Estimated by a model fitted to DFT

[ML-HSE06] zinc-blende GaAs (space group F-43m), first-neighbour pair formed by a vacancy on the Ga sublattice and Mo occupying one Ga site: energy gain upon Mo_Ga(+1) + v_Ga(-1) → Mo_Ga–v_Ga(0) = 1.03 eV
[ML-HSE06] bulk hexagonal BN, La_B-Na_i pair: binding energy of the neutral pair = 2.08 eV
[ML-predicted HSE06] HfSiO4 (space group I41/amd), Zn on the Si sublattice immediately neighbouring B at a site normally held by Si: binding energy (positive if they attract) (B_Si(-1) + Zn_Si(-2) → B_Si–Zn_Si(-3)) = -0.5 eV
[ML-predicted HSE06] Hf0.5Zr0.5O2 in hafnia's polar orthorhombic form, with Hf and Zr in alternate (001) planes, nearest-neighbor pair of a chromium interstitial and a vacant oxygen site: binding energy of the +2 complex = 1.06 eV
[ML-HSE06] zinc-blende BAs, N_As-Be_i complex: complex binding energy with E_F at the conduction band's bottom = 1.01 eV
[surrogate HSE06] zinc-blende ZnSe, F_Se substitutional defect and a single C atom replacing Se side by side: binding energy (positive if they attract) (C_Se(-1) + F_Se(+1) → C_Se–F_Se(0)) = 0.62 eV
[ML-predicted HSE06] cubic Sc2O3 (space group Ia-3), complex of copper replacing a scandium atom and a lithium atom at an interstitial site: binding energy of the neutral pair = 4.88 eV
[ML-estimated HSE06] carbon (C) (space group Fd-3m, no. 227), complex formed by a substitutional silicon impurity and a vanadium interstitial: complex binding energy (energy released on pairing) for Si_C⁰ + vanadium_i⁰ ⇌ (Si_C-vanadium_i)⁰ = 0.7 eV
[ML-estimated HSE06] rutile TiO2 (space group P42/mnm), substitutional B on the Ti site and K on the Ti sublattice on neighbouring sites: binding energy (positive if they attract) (B_Ti(-1) + K_Ti(-1) → B_Ti–K_Ti(-2)) = 1.22 eV
[ML-estimated HSE06] β-Ga2O3, La on Ga's site next to interstitial Cu: binding energy when E_F lies at the conduction band's bottom = 0.42 eV
[ML-HSE06] polar orthorhombic HfO2, complex of a C_O substitution and Li at a Hf site: complex binding energy for total charge 0 = 3.44 eV
[ML-HSE06] Si2N2O (space group Cmc21), S at a site normally held by N next to Ba substituting for Si: charge-neutral pair binding energy = 5.18 eV
[ML-HSE06] sapphire (Al2O3), W on the Al site paired with interstitial C: binding energy of the pair in charge state -2 = 1.96 eV
[ML-HSE06] wurtzite GaN, nearest-neighbour pair of Mn occupying one Ga site and interstitial Mn: complex binding energy for total charge +2 = 1.51 eV
[ML-predicted HSE06] zinc-blende AlAs, Li at an interstitial site directly beside substitutional Mo on the Al site: stabilization energy of the pair in Mo_Al(0) + Li_i(+1) → Mo_Al–Li_i(+1) = 0.23 eV
[surrogate HSE06] alpha-Ge, substitutional Bi on the Ge sublattice paired with a vacancy on the Ge site: reaction energy gain for Bi_Ge(+1) + v_Ge(-3) → Bi_Ge–v_Ge(-2) = 1.64 eV
[ML-HSE06] diamond cubic Si (space group Fd-3m), interstitial Li atom next to B occupying one Si site: equilibrium binding energy at the conduction band's bottom = 0.34 eV
[ML-HSE06] monoclinic ZrO2 (space group P21/c), F_i interstitial beside sulfur on the oxygen site: stabilization energy of the pair in S_O(+6) + F_i(-1) → S_O–F_i(+5) = 2.56 eV
[surrogate HSE06] fluorite CaF2, C_F substitutional defect next to a vacancy left by a missing F atom: pair binding energy at total charge +4 = -0.6 eV
[ML-HSE06] crystalline InGaZnO4, with Ga and Zn ordered in rows, complex of the Ge-on-Ga substitution and an extra Fe atom between lattice sites at nearest-neighbour separation: binding energy for all-neutral constituents = 0.06 eV
[estimated HSE06] zinc-blende SiGe (space group F-43m), In substituting for Ge with Ni at a site normally held by Ge as its nearest neighbour, an ordered alloy: binding energy (positive if they attract) (In_Ge(-1) + Ni_Ge(+1) → In_Ge–Ni_Ge(0)) = 0.43 eV
[estimated HSE06] wurtzite ZnO, nearest-neighbour configuration of a single Zn interstitial and one C atom in place of a host O atom: binding energy with the Fermi level at the valence band's top = -1.67 eV
[ML-estimated HSE06] β-Si3N4, 1NN complex of a single K interstitial with one H atom in an interstitial position: binding energy associated with H_i(-1) + K_i(+1) → H_i–K_i(0) = 1.24 eV
[ML-estimated HSE06] wurtzite AlN (space group P63mc), Be on Al's site next to P on Al's site: charge-conserving binding energy for Be_Al(-1) + P_Al(+2) → Be_Al–P_Al(+1) = 1.21 eV
[surrogate HSE06] CuAu-I ordered InGaAs2 (space group P-4m2), silicon on the indium site beside nitrogen on the arsenic site, an ordered alloy: binding energy of the neutral pair = -0.18 eV
[ML-predicted HSE06] wurtzite BeO, single Hf atom replacing Be and the O monovacancy side by side: binding energy of the complex formed via Hf_Be(+2) + v_O(0) → Hf_Be–v_O(+2) = 1.93 eV
[ML-HSE06] 4H-SiC (space group P63mc), complex of one Cr atom in an interstitial position and one H atom in an interstitial position at nearest-neighbour separation: defect-pair binding energy for Cr_i(+1) + H_i(-1) → Cr_i–H_i(0) = 1.54 eV
[surrogate HSE06] cuprite Cu2O, Te_O substitutional defect next to C at a site normally held by Cu: binding energy of the complex formed via C_Cu(+1) + Te_O(+1) → C_Cu–Te_O(+2) = 1.14 eV
[surrogate HSE06] hexagonal La2O3, Cl on O's site next to Mn on La's site: binding energy of the complex formed via Cl_O(+3) + Mn_La(+2) → Cl_O–Mn_La(+5) = 0.09 eV
[estimated HSE06] zircon, ZrSiO4, Ga on Si's site next to In on Zr's site: energy gain upon Ga_Si(0) + In_Zr(0) → Ga_Si–In_Zr(0) = 0.55 eV
[surrogate HSE06] molybdenite (MoS2) (space group P63/mmc), extra Li atom between lattice sites next to a single H interstitial: binding energy (positive if they attract) (Fermi level at the conduction band's bottom) = 0.92 eV
[surrogate HSE06] zinc-blende GaP, single H interstitial adjacent to interstitial Na: binding energy (positive if they attract) (between neutral defects) = 2.13 eV